Estimated by a model fitted to DFT

## zinc-blende InP [F-43m], Se in place of one P atom beside Hf replacing an In atom
surrogate HSE06 results
remark: shallow levels aren't counted
E_C − ε(+2/0): 0.01 eV

## C [Fd-3m], Au_C-Te_C complex
ML-predicted HSE06 results
E_B (neutral): 6.6 eV

## monoclinic ZrO2 [P21/c], Cu on Zr's site next to interstitial Cl
surrogate HSE06 results
binding energy (positive if they attract) (Cu_Zr(-3) + Cl_i(0) → Cu_Zr–Cl_i(-3)): 1.15 eV

## crystalline InGaZnO4, with Ga and Zn ordered in rows, Ag on In's site next to Ga on Zn's site
ML-HSE06 results
remark: shallow levels aren't counted
ε(0/-1) referenced to the valence band edge: 1.1 eV

## monoclinic HfO2, nearest-neighbour pair of the Ta-on-Hf substitution and the Na-on-Hf substitution
ML-HSE06 results
binding energy of the 0 complex: 0.4 eV

## bulk 2H-WS2, Sn occupying one W site as a nearest neighbour of C on the S sublattice
ML-estimated HSE06 results
energy released by the reaction C_S(0) + Sn_W(-1) → C_S–Sn_W(-1): 0.5 eV

## wurtzite AlN, As_N-Ca_Al pair
ML-HSE06 results
remark: shallow levels aren't counted
transition level for +4/+3 relative to the VBM: 0.5 eV

## HfZrO4 [Pc], B_Hf substitution next to an O interstitial, an ordered alloy
estimated HSE06 results
energy released by the reaction B_Hf(0) + O_i(0) → B_Hf–O_i(0): 1.31 eV

## Si, vacancy-mediated Nb_Si (V_Si partner) in charge state -1, diamond-cubic
ML-predicted r2SCAN results
long-range migration barrier: 2.11 eV

## tetragonal SrTiO3, Na on Sr's site next to interstitial Cu
surrogate HSE06 results
binding energy associated with Na_Sr(-1) + Cu_i(+2) → Na_Sr–Cu_i(+1): 0.4 eV

## 4H-SiC [P63mc], Cl interstitial and O on the C sublattice on neighbouring sites
ML-predicted HSE06 results
binding energy for O_C(0) + Cl_i(+1) → O_C–Cl_i(+1): 3 eV

## cuprite Cu2O, I occupying one O site paired with a single F atom replacing O at nearest-neighbour distance
surrogate HSE06 results
neutral binding energy: 1.28 eV

## β-Ga2O3, nearest-neighbor pair of molybdenum on the gallium site and an indium atom occupying a gallium site
ML-HSE06 results
remark: shallow levels aren't counted
ε(+1/0) − E_V: 3.14 eV

## CaF2 [Fm-3m], Hf_Ca-Y_Ca complex
surrogate HSE06 results
remark: shallow levels aren't counted
ε(+1/0) above the valence band maximum: 8.58 eV

## GaAs [F-43m], interstitial tantalum diffusion, zinc-blende, charge +3
ML-r2SCAN results
migration enthalpy: 1.79 eV

## cubic Y2O3, first-neighbour pair formed by the Lu-on-Y substitution and the Mn_Y substitutional defect
estimated HSE06 results
neutral binding energy: 0.16 eV

## GaN, O interstitial in charge state -2, wurtzite
ML-predicted r2SCAN results
migration enthalpy: 1.68 eV

## La2O3, Te_O bound to a nearest-neighbour O vacancy carrying total charge -2, hexagonal
surrogate HSE06 results
migration energy: 3.23 eV

## diamond-cubic Ge [Fd-3m], interstitial Cr next to interstitial O
ML-HSE06 results
energy lowering upon pairing, Cr_i(+2) + O_i(0) → Cr_i–O_i(+2): 0.59 eV

## beta-Si3N4 [P63/m], P on Si's site next to Zr on Si's site
ML-predicted HSE06 results
complex binding energy for total charge -1: 1.01 eV

## rock-salt MgO, iron on the magnesium site paired with a Ge_Mg substitution
ML-HSE06 results
remark: shallow levels aren't counted
transition level above valence band (+3/+2): 2.49 eV

## rutile TiO2 [P42/mnm], Al substituting for Ti and In occupying one Ti site on neighbouring sites
ML-predicted HSE06 results
charge-conserving binding energy for Al_Ti(-1) + In_Ti(-1) → Al_Ti–In_Ti(-2): -0.04 eV

## cubic BN, substitutional Fe on the B sublattice next to Zn substituting for B
ML-HSE06 results
remark: shallow levels aren't counted
ε(-1/-2) referenced to the valence band edge: 4.81 eV

## α-quartz SiO2, complex of barium substituting for silicon and substitutional sulfur on the oxygen sublattice
ML-predicted HSE06 results
complex binding energy for total charge -2: 0.94 eV